Output of a DFT surrogate for real and hypothetical materials (not simulated directly)

## TiBeP in P63/mmc, (10-10) surface
ML-r2SCAN meta-GGA results
surface energy: 1.23 J/m2

## ZrTm2O5 in Cmcm, no. 63, zirconium on the thulium site (Zr(Tm)), in the growth limit that most favours this defect
ML-r2SCAN with HSE06 band edges results
remark: further charges may be stable
formation energy with Fermi level in mid gap: -1.57 eV

## Ga8CuDy2O16 in P21/c, no. 14, paired Cu-on-Dy and Dy-on-Cu antisites, charge: 0
ML-r2SCAN meta-GGA results
energy to exchange two nearby atoms: 1.87 eV

## NaTa0.25Sb0.75O3/PbHf0.25Ti0.75O3 interface, pseudomorphic on PrScO3(001)
an ML model of a dielectric-dependent hybrid + spin-orbit coupling results
remark: this method failed a lab check
electron barrier from the first layer into the second: 0.42 eV